Q: What does an ML model of an optimally tuned hybrid with spin-orbit coupling give for YScO3 [P6_3cm, No. 185]?
A: The estimated band gap is 5.7 eV.

Task: estimate the ML-r2SCAN result for Ca6ZnIn2 [P-62m].
Answer: shear modulus 15 GPa

Task: estimate the ML-r2SCAN result for a (111)-oriented Tb2Al2In surface [P4/mbm, No. 127].
Answer: surface energy 1.2 J/m²

Task: estimate the ML-r²SCAN+rVV10 result for monolayer ZrNCl on PdBi2.
Answer: unrelaxed work of separation 0.3 J/m²

Task: estimate the ML-evGW0 result for Ca2Ag2SiO5 [P2_1/m, No. 11].
Answer: estimated band gap 3.2 eV

Task: estimate the ML-r2SCAN result for YNb2Ge2 [I4/mmm, No. 139].
Answer: estimated band gap 0.0 eV

Task: estimate the ML-HSE06 + SOC result for Al0.125Ga0.875As0.125P0.875/In0.125Al0.1875Ga0.6875As0.75Sb0.25 on GaAs(110) (remark: this method failed a lab check).
Answer: hole barrier from the first layer into the second -0.7 eV

Q: What does ML-r2SCAN give for Sr12Hf7PtO30 [Cmm2, No. 35]?
A: The bulk modulus is 142 GPa.

Q: What does ML-r²SCAN+rVV10 give for the Pd (001)–N-terminated TaN (11−21) (ε-TaN type) interface (remark: this method failed a lab check)?
A: The work of separation is 3.2 J/m².

Task: estimate the ML-PBE0 result for AlZrNbO6 [P2_1/c, No. 14].
Answer: electronic permittivity 4.4

Task: estimate the ML-r²SCAN+rVV10 with HSE06 band edges result for GaF3 (01-12) [R-3c] covered by NaCl (110) [Fm-3m].
Answer: valence offset (film less substrate) 3.9 eV

Q: What does ML-r²SCAN+U+rVV10 give for Mg4NbVTe12Mo2 [P-1, No. 2]?
A: The shear modulus is 17 GPa.